- CaZrSi₂ (R3̄m), neutral point defect V_Si, Si-rich: ML-DFT (r2SCAN) energy of formation 1.76 eV
- C₅H₄NO₃PSn (P2₁/c), neutral point defect V_C, C-rich: ML-DFT (r2SCAN) energy of formation 0.62 eV
- CrFe₅Al₆ (Cmmm), neutral point defect V_Cr, Cr-rich: ML-DFT (r2SCAN) energy of formation 0.98 eV
- Li₄Pd₁₁Al (I4/mmm), neutral point defect V_Li, Li-rich: ML-DFT (r2SCAN) energy of formation 2.16 eV